# Machine-learning estimates for known or invented materials

When Fm-3m Cu(110) on Pa-3 ZnSe2(100) is calculated with ML-r2SCAN+rVV10 with HSE06 band edges (remark: this method failed a lab check), the n-SBH is 1.31 eV. When oxygen-site nitrogen in Ti3Hf2GeO12 [P-1, #2] is calculated with ML-DFT-HSE06 (remark: further charges may be stable), the trap level Et − Ev (0/-1) is 1.82 eV. We ran ML-DFT-r2SCAN on Cd5Ga2O8 [Immm] (temperature: 300) and found that its average LTC at 300 K excluding isotope scattering, from r2SCAN Boltzmann transport calculations is 4.7 W/(m K). When Pt8Ag3Co21La8 [P-6, #174] is calculated with ML-DFT-r2SCAN, the ωp is 2.06 eV.